Estimates, from a fitted model

# ML-estimated band gap [electron volts]
Mg0.39Mn0.61GeN2 | 2.72
MnTi2Se6 | 0.28
Al2GaAs2P | 2.15
ZnGe0.2Sn0.8P2 | 1.68
Cd0.01In0.99Te0.03As0.97 | 0.52
Fe4SiO6 | 2.83
IrC2S2O2 | 2.60
K4Rb19Al4Hg7H19Se19 | 2.52
RbGeAu0.96Na0.04S3 | 2.46
Sr1.9Cu0.1ZnTeO6 | 3.66
Cu2.09Zn0.848Mn0.212Ge0.95Se4 | 1.44
AuF2 | 2.18
KSbAs2S6 | 2.08
CdSe0.57S0.43 | 1.93
Mg0.2Cd0.8S | 2.86
LaTlCuSO5 | 2.74
LaSeCl0.6O0.4 | 2.29
GaSb0.2As0.8 | 0.96
Ti2Zn3PbCl2S8 | 1.77
AgDyS3Sr | 2.62
SbTeCo0.92Mn0.08 | 0.24
RbTa3Se2O12 | 3.93
Mg2Nb4ClO12 | 3.60
GaVO4 | 3.03